Calculated results with some random noise added

compound, case, functional, transition level above valence band (0/-1) [eV]
hexagonal gallium nitride, Mn on the Ga site adjacent to the N vacancy, approximate DFT-HSE06, 2.93